ML-r²SCAN+rVV10 gives Ti$_2$Al$_4$TlGeTe$_{12}$ (#13) a smallest intraband plasma frequency of 0.2 eV.
ML-DFT (r2SCAN) gives the strontium yttrium zinc silicide SrY$_2$Zn$_4$Si$_4$ (#71) a smallest intraband plasma frequency of 2.7 eV.
ML-DFT (r2SCAN) predicts that ScNi$_8$Zn$_2$ intermetallic (#12) has a smallest intraband plasma frequency of 3.0 eV.
ML-DFT (r2SCAN) predicts that monoclinic Ba₄LaYZn₅Cu₁₃ (C2/m, #12) has a smallest intraband plasma frequency of 2.4 eV.
ML-r²SCAN+rVV10 gives Ba$_3$In$_3$Sb$_3$As$_2$Pd$_2$ (#75) a smallest intraband plasma frequency of 1.1 eV.
ML-r²SCAN+rVV10 gives La$_2$Y$_9$Al$_2$Sb$_2$P$_6$ (#107) a smallest intraband plasma frequency of 1.3 eV.
ML-DFT (r2SCAN) gives the tantalum niobium cobalt boride Ta$_2$NbCo$_{12}$B$_8$ (#71) a smallest intraband plasma frequency of 1.9 eV.
ML-DFT (r2SCAN) gives the zirconium vanadium arsenide Zr$_4$VAs$_2$ (#25) a smallest intraband plasma frequency of 1.4 eV.
ML-DFT (r2SCAN) gives VCo$_3$Ni$_6$W$_7$Au$_{12}$ (#119) a smallest intraband plasma frequency of 1.7 eV.
ML-DFT (r2SCAN) gives V$_3$IrAu$_2$ intermetallic (#123) a smallest intraband plasma frequency of 2.6 eV.
ML-DFT (r2SCAN) gives GeTePdZn (#119) a smallest intraband plasma frequency of 2.5 eV.
ML-DFT (r2SCAN) predicts that LaPt$_2$Zn$_2$ intermetallic (#139) has a smallest intraband plasma frequency of 4.8 eV.
ML-DFT (r2SCAN) predicts that LaMo$_2$AsN$_2$ (#11) has a smallest intraband plasma frequency of 1.1 eV.
ML-DFT (r2SCAN) predicts that La$_4$CoAl$_3$ intermetallic (#123) has a smallest intraband plasma frequency of 2.2 eV.
ML-DFT (r2SCAN) gives Y$_8$PdZr$_2$ intermetallic (#63) a smallest intraband plasma frequency of 1.4 eV.
ML-DFT (r2SCAN) gives the hafnium thallium carbide Hf$_3$Tl$_2$C$_2$ (#12) a smallest intraband plasma frequency of 2.2 eV.
ML-DFT (r2SCAN) gives Nb$_5$Mn intermetallic (#65) a smallest intraband plasma frequency of 4.4 eV.
ML-DFT (r2SCAN) gives Hf2NbAg (P4/mmm) a smallest intraband plasma frequency of 4.2 eV.
ML-DFT (r2SCAN) gives Zr$_{20}$Ge$_{12}$N (#10) a smallest intraband plasma frequency of 1.7 eV.
ML-DFT (r2SCAN) gives the lanthanum selenide La$_7$Se (#63) a smallest intraband plasma frequency of 1.8 eV.
ML-DFT (r2SCAN) gives the scandium hafnium manganese silicide ScHfMn$_4$Si$_2$ (#38) a smallest intraband plasma frequency of 1.2 eV.
ML-DFT (r2SCAN) gives Mg4AgGa2 (Cmmm) a smallest intraband plasma frequency of 5.6 eV.
ML-DFT (r2SCAN) predicts that the tin germanide Sn$_5$Ge$_4$ (#166) has a smallest intraband plasma frequency of 2.4 eV.
ML-DFT (r2SCAN) gives La2Pt5Si (Imm2) a smallest intraband plasma frequency of 2.6 eV.